crystal & theory & remark & result \\
\hline
In0.625Al0.375As0.75Sb0.25/In0.125Al0.875As0.5625Sb0.4375 on GaSb(110) & ML-HSE06+SOC & this method failed a lab check & Ev(In0.625Al0.375As0.75Sb0.25) - Ev(In0.125Al0.875As0.5625Sb0.4375) 0.03 eV \\
In0.1875Ga0.8125Sb–AlAs0.25Sb0.75 heterointerface on CdSe0.875Te0.125(001) & ML-HSE06+SOC & this method failed a lab check & Ev(In0.1875Ga0.8125Sb) - Ev(AlAs0.25Sb0.75) 0.58 eV \\
In0.3125Ga0.6875As0.4375P0.5625/In0.3125Ga0.6875As on InP(001) & ML-HSE06+SOC & this method failed a lab check & Ev(In0.3125Ga0.6875As0.4375P0.5625) - Ev(In0.3125Ga0.6875As) -0.11 eV \\
Si0.9375Ge0.0625/Si0.375Ge0.625 on Si0.5Ge0.5(001) & ML-HSE06+SOC & this method failed a lab check & Ev(Si0.9375Ge0.0625) - Ev(Si0.375Ge0.625) -0.36 eV \\
GaAs0.125Sb0.875–In0.25Al0.75As heterointerface on InP(001) & ML-HSE06+SOC & this method failed a lab check & Ev(GaAs0.125Sb0.875) - Ev(In0.25Al0.75As) 1.10 eV \\
ZnS0.3125Se0.6875/ZnSe on In0.0625Al0.9375P(001) & ML-HSE06+SOC & this method failed a lab check & Ev(ZnS0.3125Se0.6875) - Ev(ZnSe) -0.20 eV \\
GaAs0.1875P0.8125–Al0.75Ga0.25P heterointerface on Zn0.8125Cd0.1875S(110) & ML-HSE06+SOC & this method failed a lab check & Ev(GaAs0.1875P0.8125) - Ev(Al0.75Ga0.25P) 0.56 eV \\
Rh0.6875Ge0.3125–Ge heterointerface on Si(110) & ML-HSE06+SOC & this method failed a lab check & Ev(Rh0.6875Ge0.3125) - Ev(Ge) -0.59 eV \\